Output of a DFT surrogate for materials that may not exist (not simulated directly)

Formula & Space group & Method & Result \\
\hline
MoWSI2 & P-1 & ML-r²SCAN+rVV10 & c-axis hole effective mass 1.38 mₑ \\
CuGe$_{2}$O$_{5}$ & C2, monoclinic & ML-r2SCAN & magnetization M 0.001 Bohr magnetons per atom \\